Estimates, from a fitted model

For each compound: ML-estimated refractive index; ML-estimated θ_D [K]; ML-estimated formation enthalpy [eV/atom]; ML-estimated atomic volume Ω [Å^3]
La₄PS₈Cl: 2.38, 269, -2.0, 24.3
Ba₃In₂P₆Cs₆O₁₈: 1.72, 256, -2.5, 19.07
GaO: 2.01, 375, -2.0, 14.67
MnH₆N₂F₂: 1.49, 375, -1.1, 9.27
MnPbO₄: 2.77, 402, -1.4, 11.29
(OH₄)₂PtBr₆: 1.88, 160, -0.65, 17.06
PbS₀.₄O₁.₆: 2.20, 178, -1.3, 17.53
Na₆Mo₅O₁₈: 1.82, 342, -2.1, 14.14
PdCrO4: 2.53, 274, -1.3, 13.72
MgH₄NF₃: 1.39, 499, -1.9, 8.43
HgRuS₃: 3.70, 248, -0.41, 18.75
SrSiAs₂: 3.21, 252, -0.73, 25.1
Fe₀.₆₅₈Sr₀.₀₄₂Mg₀.₂Mn₀.₁O₂H₂: 1.73, 490, -1.4, 8.38
K₂Cd₂Mo₃O₁₂: 1.79, 263, -2.0, 16.70
Be₄HAs₂Sb₃O₁₅: 1.80, 391, -2.0, 12.15
triclinic As₂OsO₂F₁₄ (P1̄, #2): 1.45, 189, -1.9, 14.11
KFeMo₂N₈: 2.55, 331, -0.09, 15.35
(NH4)2TiCl6: 1.76, 251, -0.9, 14.52
BaZnNi(PO₄)₂: 1.73, 427, -2.5, 12.38
PF₄CaCl₃: 1.48, 220, -2.5, 20.4
VSi₂HO₆: 1.74, 573, -2.7, 10.46
Ag₆Re₃O₆F₁₁: 1.85, 143, -1.6, 14.61
Ca2HoNbO6: 2.05, 494, -3.4, 13.01
CaAl3H5O8: 1.63, 652, -2.4, 8.66
Cd0.14Mg0.21Sr0.33Ba0.32F2: 1.47, 328, -3.8, 15.03
NbPbCl7: 2.11, 164, -1.3, 27.0
Ce2GeO4: 2.12, 357, -3.2, 15.78
PdClBr: 2.46, 140, -0.54, 25.5
Al₄Si₃O₁₂: 1.63, 796, -3.3, 10.90
Sr(HO)2: 1.58, 337, -2.0, 11.96
Ca₄Nd₂Cu₂O₉: 2.20, 438, -2.8, 13.14
KFeSi₃Se₄S₄: 2.25, 213, -0.8, 24.8